ML-r²SCAN predicts that Sc3Au2Al4 (space group C2/m) has an interband ε2 (0.75 eV) of 41.8.